Output of a DFT surrogate.

formula & symmetry & case & method & remark & formation energy with the Fermi level at midgap [eV] \\
\hline
Po3 Si1 Tl1 & P-1 & As atom occupying a Po lattice site, in the growth regime where the defect forms most readily & ML-r2SCAN+rVV10 with HSE06 band edges & further charges may be stable & 0.47 \\